Task: estimate the ML-r²SCAN+rVV10 with HSE06 band edges result for the Sc(10-10)–α-In2Se3 monolayer (octahedral In down) interface (remark: this method failed a lab check).
Answer: electron barrier 0.06 eV

Q: What does ML-r²SCAN+rVV10 with HSE06 band edges give for the Ru(10-11)–HfSe2 monolayer interface (remark: this method failed a lab check)?
A: The electron barrier is 0.29 eV.

Task: estimate the ML-r²SCAN+rVV10 with HSE06 band edges result for the Rh(111)–SnSe monolayer interface (remark: this method failed a lab check).
Answer: electron barrier 0.58 eV

Q: What does ML-r²SCAN+rVV10 with HSE06 band edges give for the Y(10-10)–Sb2Te3 monolayer interface (remark: this method failed a lab check)?
A: The electron barrier is 0.02 eV.

Q: What does ML-r²SCAN+rVV10 with HSE06 band edges give for the NbS2–phosphorene monolayer interface (remark: this method failed a lab check)?
A: The electron barrier is 1.34 eV.

Task: estimate the ML-r²SCAN+rVV10 with HSE06 band edges result for the NbN(100)–α-In2Se3 monolayer (octahedral In down) interface (remark: this method failed a lab check).
Answer: electron barrier -0.41 eV

Q: What does ML-r²SCAN+rVV10 with HSE06 band edges give for the Ir(100)–WSSe monolayer (S side down) interface (remark: this method failed a lab check)?
A: The electron barrier is 0.80 eV.

Task: estimate the ML-r²SCAN+rVV10 with HSE06 band edges result for the AuIn2(111)–ZrNCl monolayer interface (remark: this method failed a lab check).
Answer: electron barrier 0.16 eV

Q: What does ML-r²SCAN+rVV10 with HSE06 band edges give for the Ag(111)–PtS2 monolayer interface (remark: this method failed a lab check)?
A: The electron barrier is 0.81 eV.

Task: estimate the ML-r²SCAN+rVV10 with HSE06 band edges result for the NbSe2–WSi2N4 monolayer interface (remark: this method failed a lab check).
Answer: electron barrier 2.36 eV

Q: What does ML-r²SCAN+rVV10 with HSE06 band edges give for the AuAl2(111)–BiOCl monolayer interface (remark: this method failed a lab check)?
A: The electron barrier is -0.37 eV.

Q: What does ML-r²SCAN+rVV10 with HSE06 band edges give for the NbC(100)–GaTe monolayer interface (remark: this method failed a lab check)?
A: The electron barrier is 0.30 eV.

Task: estimate the ML-r²SCAN+rVV10 with HSE06 band edges result for monolayer PtTe2 on ZrSiSe (remark: this method failed a lab check).
Answer: electron barrier 0.92 eV

Task: estimate the ML-r²SCAN+rVV10 with HSE06 band edges result for the VN(100)–BiOI monolayer interface (remark: this method failed a lab check).
Answer: electron barrier -0.51 eV

Q: What does ML-r²SCAN+rVV10 with HSE06 band edges give for the Ga(010)–antimonene monolayer interface (remark: this method failed a lab check)?
A: The electron barrier is 0.78 eV.

Q: What does ML-r²SCAN+rVV10 with HSE06 band edges give for the Mg(0001)–h-BN monolayer interface (remark: this method failed a lab check)?
A: The electron barrier is 2.53 eV.